# Values estimated by a neural network for materials that may not exist (not calculations)

(SiO₂)₀.₅₂₉(Al₂O₃)₀.₁₇₆(SrO)₀.₂₉₄ glass
functional: ML-HSE06
remark: a learned potential made the glass
estimated electronic band gap taking tail states into account: 5.43 eV

dysprosia (P4₂/nmc)
functional: ML-HSE06
remark: 4f levels left out
estimated band gap E_g: 5.01 eV

amorphous As44Al56
functional: ML-r2SCAN+rVV10
remark: a learned potential made the glass
elastic modulus: 68 GPa

bilayer ZrTeSe
functional: ML-r2SCAN+rVV10
remark: this method failed a lab check
work of separation: 0.295 J/m^2

Zr₀.₈₈Sr₀.₁₂O₁.₄₆₂N₀.₂₇₉ glass
functional: ML-r2SCAN+rVV10
remark: a learned potential made the glass
elastic modulus: 127 GPa

Ca5W3O12 (P-62m)
functional: ML-r2SCAN
heat of formation: -2.79 eV per atom

SrMg₁₁ (I4₁/amd), (112) face
functional: ML-r2SCAN
surface energy γ: 0.77 J/m^2

Sr₂CdZn₂Te₅ (I4̄m2), (001) face, from the bulk band edges
functional: ML-r2SCAN+rVV10
VBM depth below vacuum: 5.17 eV

Mo₃W₃Au₂ (Cmmm)
functional: ML-r2SCAN
plasma energy ħω_p: 4.48 eV

amorphous Ba45Bi31La24 oxide
functional: ML-r2SCAN
remark: a learned potential made the glass
static dielectric constant: 17.0

Pd₄Au₃Al₂ (C2/m)
functional: ML-r2SCAN
plasma energy ħω_p: 6.07 eV

Tb₃Si₂S₈I (C2/c), (201̄) face
functional: ML-r2SCAN
remark: 4f levels left out
VBM depth below vacuum: 6.69 eV

crystalline Ni₃Pt/amorphous SiO₂ interface
functional: ML-r2SCAN
remark: a learned potential made the glass
unrelaxed W_sep: 0.59 J/m^2

Hf3Sn2Si3P6 (I-43m), (110) surface
functional: ML-r2SCAN
VBM depth below vacuum: 4.91 eV

Mg₂TeSe (Cm), V_Mg, at the defect's most favorable μ limit
functional: ML-r2SCAN with HSE06 band edges
remark: further charges may be stable
formation energy with the Fermi level at midgap: 1.70 eV

cubic NaF(100)/orthorhombic Zn₂SnO₄(001) [spinel (100)] heterointerface
functional: ML-r2SCAN+rVV10 with HSE06 band edges
band offset VBM(NaF) − VBM(Zn₂SnO₄): -3.05 eV

Pb₂SnGeTe₄ (Cm)
functional: ML-r2SCAN+rVV10
heat of formation: -0.29 eV per atom

AgCl (Fm-3m), (100) surface
functional: ML-r2SCAN+U
VBM depth below vacuum: 5.92 eV

ScAg₃ (Pmmn), (021) face
functional: ML-r2SCAN
ΔE_ads(NH₃) at the r²SCAN level: -1.20 eV

Fe₅RhZn₂ (Pbam)
functional: ML-r2SCAN
incompressibility: 164 GPa

cubic Ba₂MgWO₆(110)/tetragonal AlInP₂(112) [zincblende (110)] heterointerface
functional: ML-r2SCAN+rVV10 with HSE06 band edges
band offset VBM(Ba₂MgWO₆) − VBM(AlInP₂): -2.91 eV

Sc₄Pt₃Ga (R3̄m), (0001) face
functional: ML-r2SCAN
surface energy γ: 1.35 J/m^2

Pt(111) coating on MgO(001)
functional: ML-r2SCAN+rVV10
remark: this method failed a lab check
work of separation: 0.99 J/m^2

Si₀.₅Al₀.₂Ta₀.₁₉Sc₀.₁₁O₁.₇₇N₀.₁₁₃ glass
functional: ML-HSE06
remark: a learned potential made the glass
estimated electronic band gap taking tail states into account: 4.61 eV